Estimates, from a fitted model

For each compound: ML-estimated bulk modulus [GPa]; ML-estimated highest phonon frequency [cm⁻¹]; ML-estimated Debye temperature θ_D [kelvins]; ML-estimated melting point [K]
CrH3 | 66 1800 653 768
DyHf | 62 120 195 1886
Nb2Se7 | 43 310 220 1201
CdEu2Sb2 | 41 160 190 1366
Si0.49V0.51 | 180 500 659 2009
Sm1.88Y0.12Pt2O7 | 210 670 406 1987
Ni0.39Mg0.61O | 170 550 753 2409
Sn0.92Ga0.08 | 50 150 177 466
BeS2 | 90 700 562 1206
BaNaVO4 | 57 880 340 1481
CaAs2 | 46 250 288 1290
Sc2Ti2O7 [Fd-3m] | 210 800 666 2052
Ni0.1Ir0.9 | 320 210 371 2319
ScFe0.96Ni0.04O3 | 190 670 601 1963
K3Zn2FeF9 | 75 490 405 1111
Hf0.33Mo0.67B | 270 690 637 2876